Surrogate-model predictions for possibly hypothetical materials.

According to ML-r2SCAN, CsV(PO4)2 (C2/m) has an effective mass (holes) of 3.9 m0.
At the ML-r2SCAN level, the interface between V3Os and a-Al2O3 (remark: a learned potential made the glass) shows a work of separation W_sep without relaxation of 2.79 J/m^2.
According to ML-r2SCAN, Pt3P (C2/m) (remark: without LO-TO splitting) has a maximum zone-center phonon frequency (no LO-TO splitting) of 405 cm-1.
At the ML-r2SCAN level, Lu2Hf4O11 (Cm) shows a compression modulus of 190 GPa.
At the ML-r2SCAN+U+rVV10 level, the (001) facet of TiV2WO10 (P2_1) shows an E_vac − E_VBM of 8.76 eV.
At the ML-r2SCAN level, amorphous Si75Cu25 oxide (remark: a learned potential made the glass) shows a ΔE_f of -2.68 eV atom⁻¹.
At the ML-r2SCAN+U level, Ag2IrF5 (Immm) shows an effective mass (holes) of 3.12 m0.
According to ML-r2SCAN, Cu dissolved in Rh at 900 K has a ΔG_seg at grain boundaries of -0.24 eV.
According to ML-rev-vdW-DF2, CdSnO3 (R-3) has a predicted band gap of 1.12 eV.
According to ML-r2SCAN, Pt3Bi2S2 (C2/m) has an E_form of -0.33 eV atom⁻¹.
According to ML-r2SCAN+U and HSE06, MgMn2F6 (P4_2/mnm) has an ε_s of 6.37.
According to ML-r2SCAN+rVV10, hexagonal ZrB2 (11-20)/orthorhombic ScAlO3 (110) (remark: this method failed a lab check) has a work of separation of 2.30 J/m^2.
At the ML-r2SCAN level, non-crystalline Ti–Y–Si–Ta–O (19.1 at.% Ti, 7.2 at.% Y, 5.8 at.% Si, 2.1 at.% Ta and 65.8 at.% O) (remark: a learned potential made the glass) shows a ΔE_f of -3.08 eV atom⁻¹.
According to ML-DD-RSH-CAM, a P-on-In antisite in ordered In0.5Ga0.5P (P-4m2) (remark: further charges may be stable) has a (+/0) donor level above the valence band of 1.18 eV.
According to ML-r2SCAN, Os3Sn on amorphous ZrO2 with 4.5 O/nm² between them (remark: a learned potential made the glass) has a work of separation W_sep without relaxation of 2.09 J/m^2.
At the ML-r2SCAN with HSE06 band edges level, the V2C/GaN (0001) contact (remark: this method failed a lab check) shows a Φ_Bn of 0.48 eV.
According to ML-r2SCAN+rVV10 with HSE06 band edges, As at the Ga position in K6Na3GaSb4 (P6_3/mmc) (remark: further charges may be stable) has a (+/0) donor level above the valence band of 0.37 eV.
At the ML model of a dielectric-dependent hybrid + SOC level, the BaHfxGe1−xO3 (x = 0.25)–SrSnO3 heterointerface on BaHf0.25Ge0.75O3(001) (remark: this method failed a lab check) shows a conduction band step from BaHf0.25Ge0.75O3 to SrSnO3 of 0.22 eV.
At the ML-r2SCAN+rVV10 level, amorphous Ir70Ti30 oxide (remark: a learned potential made the glass) shows an energy of formation of -1.95 eV atom⁻¹.
At the ML-r2SCAN+rVV10 level, Ca2CdSbP (P2_1/m) shows an effective mass (holes) of 0.277 m0.
According to ML-r2SCAN+rVV10, Ni (001) on NiSi (011) (MnP structure) (remark: this method failed a lab check) has a work of separation of 4.10 J/m^2.
At the ML-r2SCAN+U level, Zn4PbO6 (Pmma) shows a compression modulus of 139 GPa.
According to ML-r2SCAN, the (110) surface of CoBe (Pm-3m) has a r²SCAN adsorption energy of H2O of -0.77 eV.
At the ML-r2SCAN level, Hf3Mg6Si2C6O20 (P6_3/mmc) shows an electronic dielectric constant of 3.22.